Surrogate-model predictions

1. CoGe(001) [C2/m]/Li3N(10-10) [P6/mmm] junction: ML-r2SCAN+rVV10 (remark: this method failed a lab check: work of separation) W_sep 2.01 J/m2
2. Fe(110) [Im-3m]/Mo2B(001) [I4/mcm] junction: ML-r2SCAN+rVV10 W_sep 5.16 J/m2
3. Cu(110) [Fm-3m]/SmRh(110) [Pm-3m] junction: ML-r2SCAN+rVV10 W_sep 3.08 J/m2
4. LiPb(10-11) [R-3m]/Ta6S(001) [C2/c] junction: ML-r2SCAN+rVV10 W_sep 2.51 J/m2